compound & symmetry & functional & bulk modulus [GPa] \\
\hline
Rb$_{2}$NaAu$_{2}$ & C2/c & ML-r2SCAN & 16 \\
Rh$_{3}$SiB & P$\bar{6}$ & ML-r2SCAN & 242 \\
SrY$_{3}$In$_{2}$Ge$_{4}$Pt$_{12}$ & C2/m & ML-r2SCAN & 143 \\
Sm$_{2}$Mn$_{2}$O$_{7}$ & Fd$\bar{3}$m & ML-r2SCAN & 204 \\
Mg6Si3Sb3Ir4Rh2 & P-62m & ML-r2SCAN & 131 \\
Ca2Pd2Cu3Sn & Cm & ML-r2SCAN & 74 \\
NiRh$_{6}$Al$_{5}$ & Cmmm & ML-r2SCAN & 218 \\
Nd$_{2}$W$_{3}$S$_{12}$ & C2/c & ML-r2SCAN & 28 \\
CaNi$_{2}$SiAs & I4mm & ML-r2SCAN & 108 \\
PaTi30C31 & R-3 & ML-r2SCAN & 257 \\
CaAlGaTe$_{4}$ & I$\bar{4}$ & ML-r2SCAN+rVV10 & 24 \\
Sr$_{5}$Mn$_{3}$CoCu$_{2}$ & P4$_{2}$/nmc & ML-r2SCAN & 27 \\
YRh$_{3}$Ga$_{2}$ & P6/mmm & ML-r2SCAN & 164 \\
MnAs$_{5}$Pt$_{2}$O$_{12}$ & P4$_{2}$/mmc & ML-r2SCAN & 62 \\
CuPbSe$_{4}$ & P2$_{1}$/c & ML-r2SCAN & 42 \\
K$_{2}$La$_{3}$VO$_{4}$C$_{2}$ & R$\bar{3}$m & ML-r2SCAN & 80 \\
ReSiSb$_{5}$S$_{6}$O$_{36}$ & P1 & ML-r2SCAN & 49 \\
MgV$_{4}$SbO$_{15}$F$_{2}$ & P$\bar{1}$ & ML-r2SCAN+U & 41 \\
Co$_{2}$PtSn & Fm$\bar{3}$m & ML-r2SCAN & 172 \\
Ti$_{3}$TaFe$_{8}$AlSi$_{3}$ & Pm$\bar{3}$m & ML-r2SCAN & 249 \\
Ta$_{3}$Ti$_{2}$V$_{10}$Ga$_{3}$Co$_{6}$ & Pmma & ML-r2SCAN & 184 \\
FrNiBr$_{3}$ & P6$_{3}$/mmc & ML-r2SCAN+U+rVV10 & 20 \\
Sr$_{2}$(CN$_{2}$)Cl$_{2}$ & C2/m & ML-r2SCAN & 47 \\
AgAl(SeO$_{4}$)$_{2}$ & P$\bar{3}$ & ML-r2SCAN+U & 41 \\